crystal & symmetry & functional & remark & predicted E$_{gap}$ [eV] \\
\hline
Mg$_3$Mn$_{15}$Be$_4$Al$_4$ & R-3m & ML-DFT-HSE06 & - & 0.0 \\
AlCuO4 & Cmmm & ML-DFT-HSE06 & - & 1.2 \\
YCoMnO$_5$ & Pbam & ML-GW (G0W0@r2SCAN) & - & 1.7 \\
K$_5$RhAs$_2$ & P6$_3$/mmc & ML-DFT-HSE06 & - & 0.2 \\
Rb$_2$CuSF$_2$ & Pnma & ML-DFT-HSE06 & - & 2.3 \\
Rb2ZrO3 & Cmcm & ML-DFT-HSE06 & - & 5.3 \\
Sr5B4O10 & Pm-3n & ML-G0W0 with spin-orbit coupling & - & 4.2 \\
BiNb$_4$Se$_8$ & Imm2 & ML-DFT-HSE06 & - & 0.0 \\
C10H10AuN3O5 & P-1 & ML-DFT-HSE06 & - & 3.5 \\
Ba$_2$GaO$_3$ & P2$_1$/c & ML-DD-RSH-CAM with spin-orbit coupling & - & 4.3 \\
Ca2Tb2Mo3N4 & P4/mmm & ML-DFT-HSE06 & 4f levels left out & 0.0 \\
Cd$_2$AsI & R-3m & ML-DFT-HSE06 & - & 1.1 \\
FeCo$_3$PoSb$_4$Te$_3$ & Amm2 & ML-DFT-HSE06 & - & 0.0 \\
CoH6C34N22 & Cmcm & ML-DFT-HSE06 & - & 3.1 \\
Cd$_3$BiSb & P-1 & ML-DFT-HSE06 & - & 0.0 \\
strontium yttrium tantalate (Sr$_2$YTaO$_6$) & C2/m & ML-DFT-HSE06 & - & 5.4 \\
Ga$_2$Mn$_2$O$_7$ & Fd-3m & ML-DFT-HSE06 & - & 2.9 \\
Ba3La2MnO9 & P-3m1 & ML-DFT-HSE06 & - & 0.1 \\
Er$_6$CoTe$_2$ & Amm2 & ML-DFT-HSE06 & 4f levels left out & 0.0 \\
GaSnTaS$_5$ & P2$_1$/c & ML-DD-RSH-CAM with spin-orbit coupling & - & 1.3 \\
NaEu$_2$Fe$_2$N$_3$ & C2/c & ML-DFT-HSE06 & - & 0.5 \\
rubidium dichloroiodide (RbICl$_2$) & R-3m & ML-DFT-HSE06 & - & 3.2 \\
Sr$_2$MgO$_2$(SO$_4$) & Pca2$_1$ & ML-DFT-HSE06 & - & 5.2 \\
SbTeBr & P3m1 & ML-DFT-HSE06 & - & 1.3 \\